crystal	theory	remark	hole barrier from the first layer into the second [eV]
InAs/In₀.₃₁₂₅Al₀.₃₇₅Ga₀.₃₁₂₅As₀.₃₁₂₅Sb₀.₆₈₇₅ heterostructure, (001) orientation, at the in-plane lattice constant of AlAs₀.₀₆₂₅Sb₀.₉₃₇₅	ML-HSE06 + SOC	this method failed a lab check	-0.30
GaP₀.₆₂₅As₀.₃₇₅/Ge₀.₂₁₈₇₅Si₀.₇₈₁₂₅ heterostructure, (001) orientation, at the in-plane lattice constant of GaP	ML-HSE06 + SOC	this method failed a lab check	-0.12
InAs0.375P0.625/GaSb on GaSb(110)	ML-HSE06 + SOC	this method failed a lab check	-0.74
Cd0.0625Mg0.9375Se/In0.3125Al0.6875As0.5625Sb0.4375 on In0.625Ga0.375P(001)	ML-HSE06 + SOC	this method failed a lab check	-2.09
Cd₀.₆₈₇₅Zn₀.₃₁₂₅Se/In₀.₁₂₅Al₀.₆₈₇₅Ga₀.₁₈₇₅As₀.₄₃₇₅Sb₀.₅₆₂₅ heterostructure, (001) orientation, at the in-plane lattice constant of InP	ML-HSE06 + SOC	this method failed a lab check	-1.10
GaAs/Mg₀.₃₁₂₅Zn₀.₆₈₇₅Se heterostructure, (001) orientation, at the in-plane lattice constant of InP	ML-HSE06 + SOC	this method failed a lab check	1.20
GaP₀.₅As₀.₅/GaP heterostructure, (001) orientation, at the in-plane lattice constant of Al₀.₅₆₂₅Ga₀.₄₃₇₅P	ML-HSE06 + SOC	this method failed a lab check	0.37
Ga₀.₁₈₇₅In₀.₈₁₂₅As/GaSb₀.₈₁₂₅As₀.₁₈₇₅ heterostructure, (001) orientation, at the in-plane lattice constant of ZnSe₀.₅₆₂₅Te₀.₄₃₇₅	ML-HSE06 + SOC	this method failed a lab check	-0.61
InP/In0.3125Al0.3125Ga0.375Sb on GaSb(001)	ML-HSE06 + SOC	this method failed a lab check	-0.82
InP₀.₃₁₂₅As₀.₆₈₇₅/Ga₀.₄₃₇₅In₀.₅₆₂₅P heterostructure, (001) orientation, at the in-plane lattice constant of GaAs₀.₃₇₅P₀.₆₂₅	ML-HSE06 + SOC	this method failed a lab check	0.65
Al₀.₅₆₂₅Ga₀.₄₃₇₅As₀.₄₃₇₅Sb₀.₅₆₂₅/In₀.₁₂₅Al₀.₇₅Ga₀.₁₂₅As heterostructure, (001) orientation, at the in-plane lattice constant of GaAs	ML-HSE06 + SOC	this method failed a lab check	0.88
Ga₀.₈₇₅In₀.₁₂₅N/In₀.₃₁₂₅Al₀.₄₃₇₅Ga₀.₂₅N heterostructure, (0001) orientation, at the in-plane lattice constant of In₀.₃₁₂₅Al₀.₆₈₇₅N	ML-HSE06 + SOC	this method failed a lab check	0.07
Al0.875Ga0.125As/InP on InP(001)	ML-HSE06 + SOC	this method failed a lab check	0.15
Si₀.₆₂₅Ge₀.₃₁₂₅Sn₀.₀₆₂₅/Sn₀.₀₃₁₂₅Ge₀.₉₆₈₇₅ heterostructure, (001) orientation, at the in-plane lattice constant of Si₀.₅₉Ge₀.₄₁	ML-HSE06 + SOC	this method failed a lab check	-0.57
In0.125Al0.3125Ga0.5625P/Zn0.375Cd0.625Se on GaP0.1875Sb0.8125(001)	ML-HSE06 + SOC	this method failed a lab check	0.60
AlAs/MgSe₀.₅S₀.₅ heterostructure, (110) orientation, at the in-plane lattice constant of InP	ML-HSE06 + SOC	this method failed a lab check	1.84